# Neural-network predictions for possibly hypothetical materials (not calculations)

Within ML-DFT-r2SCAN, UInS (C2/m) is found to have a resistivity times mean free path along worst axis of 84 ×10⁻¹⁶ Ω m².

tetragonal Zn3Au4Ga (P4/mmm) was studied in ML-DFT-r2SCAN, where its reflectance (633 nm) equals 75 %.

monoclinic Rb2AgHfOF5 (P2_1/c) was studied in ML-DFT-r2SCAN, where its cohesive energy equals 4.9 eV/atom.

monoclinic ScMn2Cu9Sb3Te2 (Cm) was studied in ML-DFT-r2SCAN, where its absorption of a small sphere in water (700 to 1350 nm) equals 4.0 μm²/μm³.

Within ML-r²SCAN+rVV10, hexagonal BaBi (P6_3/mmc) is found to have a longitudinal sound speed of 2.7 km/s.

Within ML-DFT-r2SCAN, Tl3Al5O12 (Ia-3d) is found to have a cohesive energy of 5.2 eV/atom.

Ti2RhRu5 (Amm2) was studied in ML-DFT-r2SCAN, where its reflectance (450 nm) equals 67 %.

trigonal HgSb2O6 (P-31m) (at 300 K) was studied in ML-DFT-r2SCAN, where its heat capacity weighted anharmonic linewidth percent of frequency equals 1.2.